Surrogate-model predictions

formula; symmetry; case; functional; result
m-ZrO2; -; C–N complex (C(i)–N(i)); surrogate hybrid DFT (HSE06); pair binding energy (positive means attraction) for Fermi level at the conduction band minimum -0.3 eV
monoclinic ZnGaInO4; P2/m, no. 10; P–W complex (P(Zn)–W(In)), ordered alloy phase; ML-hybrid DFT (HSE06); pair binding energy (positive means attraction) for Fermi level at the valence band maximum -1.89 eV
monoclinic HfO2; -; As–In complex (As(O)–In(Hf)); ML-predicted hybrid DFT (HSE06); pair binding energy (positive means attraction) for (As(O)–In(Hf))^{0} from As(O)^{+} + In(Hf)^{-} 0.74 eV
sapphire (Al2O3); -; N–Ni complex (N(O)–Ni(i)); ML-hybrid DFT (HSE06); pair binding energy (positive means attraction) for (N(O)–Ni(i))^{+} from N(O)^{0} + Ni(i)^{+} 1.86 eV
2H-MoS2; P63/mmc; P on S's site next to interstitial N; ML-hybrid DFT (HSE06); pair binding energy (positive means attraction) for (P(S)–N(i))^{0} from P(S)^{-} + N(i)^{+} 1.36 eV
sinoite (Si2N2O); -; B–S complex (B(Si)–S(O)); ML-hybrid DFT (HSE06); pair binding energy (positive means attraction) for (B(Si)–S(O))^{3+} from B(Si)^{+} + S(O)^{2+} 3.17 eV
wurtzite ZnO; -; C–Co complex (C(O)–Co(i)); estimated hybrid DFT (HSE06); pair binding energy (positive means attraction) for (C(O)–Co(i))^{2+} from C(O)^{0} + Co(i)^{2+} 1.41 eV
4H-SiC; -; F–Mn complex (F(C)–Mn(i)); ML-hybrid DFT (HSE06); pair binding energy (positive means attraction) for (F(C)–Mn(i))^{0} from F(C)^{0} + Mn(i)^{0} 2.58 eV